A fitted model's guesses for possibly hypothetical materials (not calculations)

| crystal | functional | remark | W_sep (unrelaxed) [J/m^2] |
|---|---|---|---|
| film of crystalline OsMo on a-Al2O3 | ML-r2SCAN meta-GGA | a learned potential made the glass | 2.34 |
| film of Al3Si on a-ZrO2 | ML-r2SCAN meta-GGA | a learned potential made the glass | 2.27 |
| film of crystalline Tc3TaN4 on a-ZrO2 | ML-r2SCAN meta-GGA | a learned potential made the glass | 2.36 |
| film of crystalline TaVN2 on a-Al2O3 | ML-r2SCAN meta-GGA | a learned potential made the glass | 1.73 |
| film of crystalline Mo3GeC4 on a-HfSiO4, with 4.5 interfacial O atoms per nm² | ML-r2SCAN meta-GGA | a learned potential made the glass | 1.59 |
| MoSc on amorphous SiO2 | ML-r2SCAN meta-GGA | a learned potential made the glass | 3.20 |
| film of crystalline Ni3Be on a-Al2O3 | ML-r2SCAN meta-GGA | a learned potential made the glass | 1.78 |
| film of crystalline W3TiN4 on a-ZrO2, with 4.5 interfacial O atoms per nm² | ML-r2SCAN meta-GGA | a learned potential made the glass | 4.60 |
| Rh3Os on amorphous ZrO2 | ML-r2SCAN meta-GGA | a learned potential made the glass | 1.79 |
| film of largely disordered Cd on a-HfO2 | ML-r2SCAN meta-GGA | a learned potential made the glass | 0.52 |
| film of BaRh on a-ZrO2 | ML-r2SCAN meta-GGA | a learned potential made the glass | 2.28 |
| film of crystalline TaTiN2 on a-HfSiO4, with 7 interfacial O atoms per nm² | ML-r2SCAN meta-GGA | a learned potential made the glass | 3.11 |
| film of LuHf on a-ZrO2 | ML-r2SCAN meta-GGA | a learned potential made the glass | 4.62 |
| film of W3Be on a-HfO2 | ML-r2SCAN meta-GGA | a learned potential made the glass | 3.04 |
| film of crystalline Nb3MoN4 on a-HfSiO4, with 7 interfacial O atoms per nm² | ML-r2SCAN meta-GGA | a learned potential made the glass | 2.46 |
| film of TiRu on a-SiO2 | ML-r2SCAN meta-GGA | a learned potential made the glass | 2.25 |